Properties predicted by machine learning for materials that may not exist (not simulated directly).

ML-r²SCAN gives tetragonal CuAu4O4 (copper gold oxide) (I4/mmm) a ρ·λ of 26.2 ×10⁻¹⁶ Ω m². ML-r²SCAN gives rhombohedral Ca3PdZn8 intermetallic (R-3m) a ρ·λ of 15.2 ×10⁻¹⁶ Ω m². ML-r²SCAN gives tetragonal ScAu6Sn intermetallic (P4/mmm) a ρ·λ of 15.5 ×10⁻¹⁶ Ω m². ML-r²SCAN gives orthorhombic Mn7AlCrAs7 (manganese aluminum chromium arsenide) (Pnnm) a ρ·λ of 25.5 ×10⁻¹⁶ Ω m². ML-r²SCAN gives tetragonal Ba8PdLi5 intermetallic (I-4) a ρ·λ of 53.7 ×10⁻¹⁶ Ω m². ML-r²SCAN gives orthorhombic CrNiB (chromium nickel boride) (Pnma) a ρ·λ of 34.4 ×10⁻¹⁶ Ω m². ML-r²SCAN predicts that cubic NbHfPdAg intermetallic (F-43m) has a ρ·λ of 10.2 ×10⁻¹⁶ Ω m². ML-r²SCAN predicts that rhombohedral Ti2InN (titanium indium nitride) (R3m) has a ρ·λ of 16.2 ×10⁻¹⁶ Ω m². ML-r²SCAN predicts that W12CrAl3 (Pmmm) has a ρ·λ of 19.4 ×10⁻¹⁶ Ω m². ML-r²SCAN predicts that tetragonal La18Al3Ga7Fe2Cu2 (I4mm) has a ρ·λ of 45.1 ×10⁻¹⁶ Ω m². ML-r²SCAN predicts that tetragonal LaSc4Sb5 (lanthanum scandium antimonide) (P4/mmm) has a ρ·λ of 56.5 ×10⁻¹⁶ Ω m². ML-r²SCAN gives monoclinic Mo2Ni5Pt2 intermetallic (C2/m) a ρ·λ of 14.2 ×10⁻¹⁶ Ω m². ML-r2SCAN+rVV10 predicts that trigonal Ca5LaNi9 intermetallic (P31m) has a ρ·λ of 22.9 ×10⁻¹⁶ Ω m². ML-r²SCAN predicts that ScRuP (P21/m) has a ρ·λ of 20.8 ×10⁻¹⁶ Ω m². ML-r²SCAN predicts that orthorhombic Zr2NSi (Amm2) has a ρ·λ of 14.6 ×10⁻¹⁶ Ω m². ML-r²SCAN predicts that tetragonal FeIn4Mn2Nb intermetallic (P4/mmm) has a ρ·λ of 21.9 ×10⁻¹⁶ Ω m². ML-r²SCAN gives Y6BSe3S2 (C2/m) a ρ·λ of 21.8 ×10⁻¹⁶ Ω m². ML-r²SCAN gives tetragonal FeRu4Zn2B (iron ruthenium zinc boride) (P4/mmm) a ρ·λ of 12.3 ×10⁻¹⁶ Ω m². ML-r²SCAN gives YZr3Mn3Fe9 (Pm) a ρ·λ of 24.5 ×10⁻¹⁶ Ω m². ML-r²SCAN predicts that cubic ZrPdAgMn intermetallic (F-43m) has a ρ·λ of 12.2 ×10⁻¹⁶ Ω m². ML-r²SCAN predicts that orthorhombic Ba3Mg6AlZn intermetallic (Cmcm) has a ρ·λ of 31.9 ×10⁻¹⁶ Ω m². ML-r2SCAN+rVV10 predicts that Ba3CoAs (P21/m) has a ρ·λ of 94 ×10⁻¹⁶ Ω m². ML-r²SCAN gives CrFe2RhP2 (Pm) a ρ·λ of 34.6 ×10⁻¹⁶ Ω m². ML-r2SCAN+rVV10 gives tetragonal Ac4La5Te2Pt2Se3 (P4/mmm) a ρ·λ of 26.3 ×10⁻¹⁶ Ω m². ML-r²SCAN predicts that trigonal YMg4Nb3Pd4RuRh3 (P3m1) has a ρ·λ of 21.6 ×10⁻¹⁶ Ω m². ML-r²SCAN predicts that LaPdIr6 (P4/mmm) has a ρ·λ of 9.6 ×10⁻¹⁶ Ω m². ML-r²SCAN predicts that BaZr2Sn3 (P6/mmm) has a ρ·λ of 25.2 ×10⁻¹⁶ Ω m². ML-r²SCAN predicts that V12CuGa3 (Pmmm) has a ρ·λ of 20.3 ×10⁻¹⁶ Ω m². ML-r²SCAN predicts that Ca6H3Ge5 (Cm) has a ρ·λ of 51.5 ×10⁻¹⁶ Ω m². ML-r²SCAN gives VRhSc2 (Fm-3m) a ρ·λ of 17.4 ×10⁻¹⁶ Ω m². ML-r²SCAN predicts that trigonal SrPdRh2Si2 (strontium palladium rhodium silicide) (P-3m1) has a ρ·λ of 16.4 ×10⁻¹⁶ Ω m². ML-r²SCAN gives Li15Ge4 (I-43d) a ρ·λ of 43.4 ×10⁻¹⁶ Ω m².